Approximate values from a learned model for materials that may not exist.

Calculations on Cl₆MgRb₂Tl₂ (#12) with ML-r²SCAN+rVV10 yield a predicted minimum direct band gap of 4.08 eV. With ML-HSE06, we obtain for Ca₄Te₅Tl₂ (#114) a predicted minimum direct band gap of 1.92 eV. With ML-HSE06, we obtain for As₂Cs₃In (#14) a predicted minimum direct band gap of 1.34 eV. With ML-r²SCAN+rVV10, we obtain for Hf₃KLi₃Rb₂S₉ (#186) a predicted minimum direct band gap of 1.79 eV. Calculations on Ag₃Cu₃P₂S₈ (#1) with ML-GW (G0W0@r²SCAN) yield a predicted minimum direct band gap of 2.12 eV. Calculations on La2O3 (P63mc) with ML-HSE06 yield a predicted minimum direct band gap of 5.10 eV. Calculations on Mg₂O₅W (#9) with ML-r2SCAN yield a predicted minimum direct band gap of 3.35 eV. Calculations on HfSnTe₄ (#36) with ML-r²SCAN+rVV10 yield a predicted minimum direct band gap of 0.54 eV. With ML-r²SCAN+rVV10, we obtain for CsTlO (C2/m) a predicted minimum direct band gap of 1.95 eV. With ML-r²SCAN+rVV10, we obtain for Ca₄CdO₅ (#166) a predicted minimum direct band gap of 3.63 eV. With ML-HSE06, we obtain for O₆TeTl₂W (#198) a predicted minimum direct band gap of 4.35 eV. With ML-HSE06, we obtain for Nd₄O₁₂Ti₃ (#148) (remark: 4f levels left out) a predicted minimum direct band gap of 4.64 eV. Calculations on MgN₂Sn (#194) with ML-HSEsol yield a predicted minimum direct band gap of 2.53 eV. With ML-HSE06, we obtain for Cd₁₁FeKO₁₆Rb₆ (#121) a predicted minimum direct band gap of 1.81 eV. With ML-r2SCAN, we obtain for B₈Hf₄O₂₃Sn₃ (#5) a predicted minimum direct band gap of 3.82 eV. With ML-r²SCAN+U, we obtain for BeO₆Sb₂ (#96) a predicted minimum direct band gap of 2.37 eV. With ML-r2SCAN, we obtain for CaSbO4 (Pnma) a predicted minimum direct band gap of 1.37 eV. With ML-r²SCANh, we obtain for O₈TcY₃ (#19) a predicted minimum direct band gap of 2.32 eV. With ML-r²SCAN+U, we obtain for CCa₆Fe₇O₂₂V₂ (#36) a predicted minimum direct band gap of 1.06 eV. Calculations on Al₂Ge₃O₁₂Zn₃ (#121) with ML-r²SCAN+rVV10 yield a predicted minimum direct band gap of 3.38 eV. With ML-r²SCAN+rVV10, we obtain for BrCe₂ClN₂ (#4) a predicted minimum direct band gap of 1.46 eV. With ML-r2SCAN, we obtain for HO₂Rh (#31) a predicted minimum direct band gap of 1.56 eV. Calculations on Al₃BiTe₆ (#86) with ML-HSE06 yield a predicted minimum direct band gap of 2.01 eV. Calculations on MoO₄Se (#46) with ML-r²SCAN+rVV10 yield a predicted minimum direct band gap of 1.09 eV. Calculations on C₅H₁₂CuIN₂S (#2) with ML-r²SCAN+rVV10 yield a predicted minimum direct band gap of 3.08 eV. Calculations on AgO₂P (#15) with ML-r2SCAN yield a predicted minimum direct band gap of 2.57 eV. Calculations on AsInSe (#166) with ML-HSE06 yield a predicted minimum direct band gap of 0.61 eV. Calculations on C₁₆H₁₆F₄S₄ (#2) with ML-r²SCAN+rVV10 yield a predicted minimum direct band gap of 3.26 eV. Calculations on Dy₂Ga₆ILu₂O₁₆Sb (#9) with ML-HSE06 (remark: 4f levels left out) yield a predicted minimum direct band gap of 3.87 eV. Calculations on Nd₃O₁₄Sn₄Tb (#166) with ML-HSE06 (remark: 4f levels left out) yield a predicted minimum direct band gap of 4.53 eV. Calculations on BiMgO₁₂P₃Ti (#161) with ML-HSE06 yield a predicted minimum direct band gap of 3.13 eV. Calculations on AgBiMo₂O₈ (#82) with ML-r2SCAN yield a predicted minimum direct band gap of 2.39 eV.